At the ML-r2SCAN level, monoclinic BaYF₅ (barium yttrium fluoride) (#15) shows a hole density of states mass of 9.7 m_e.
According to ML-r2SCAN, hexagonal TlV₃O₈ (thallium vanadium oxide) (#189) has a hole density of states mass of 5.4 m_e.
At the ML-r2SCAN+U level, tetragonal Sr₃CoO₅ (strontium cobalt oxide) (#140) shows a hole density of states mass of 5.3 m_e.
According to ML-r2SCAN+U, KRb5Mn2Zn2F14 (C2/c) has a hole density of states mass of 16.2 m_e.
According to ML-r2SCAN+rVV10, monoclinic C₁₀H₁₂O₄As₂ (#12) has a hole density of states mass of 5.5 m_e.
At the ML-r2SCAN level, trigonal O8 Pt2 Sb1 Tl1 (#147) shows a hole density of states mass of 8.0 m_e.
According to ML-r2SCAN, orthorhombic Cd₂ZnO₃ (cadmium zinc oxide) (#44) has a hole density of states mass of 2.13 m_e.
According to ML-r2SCAN, rhombohedral Ba₂Re₆S₁₁ (barium rhenium sulfide) (#167) has a hole density of states mass of 2.35 m_e.
At the ML-r2SCAN level, monoclinic Cs₂Rb₄Mg₂Se₅ (cesium rubidium magnesium selenide) (#12) shows a hole density of states mass of 5.7 m_e.
According to ML-HSE06 + spin-orbit coupling, tetragonal Ag1 Ge6 La1 Se13 Zn2 (#121) has a hole density of states mass of 3.33 m_e.
At the ML-r2SCAN level, monoclinic K₂IrO₃ (potassium iridium oxide) (#12) shows a hole density of states mass of 11.4 m_e.
At the ML-r2SCAN+U level, triclinic LuTi₂O₆ (lutetium titanium oxide) (#2) shows a hole density of states mass of 7.8 m_e.
At the ML-r2SCAN+rVV10 level, C19H11Br2NO (P-1) shows a hole density of states mass of 6.5 m_e.
According to ML-r2SCAN+rVV10, orthorhombic Sr₂FeAs₂ (strontium iron arsenide) (#63) has a hole density of states mass of 3.23 m_e.
According to ML-r2SCAN, KMnNbO4 (Pnma) has a hole density of states mass of 12.9 m_e.
At the ML-r2SCAN+rVV10 level, triclinic C₃₆H₂₀N₁₀O₁₀Pb₂ (#2) shows a hole density of states mass of 9.5 m_e.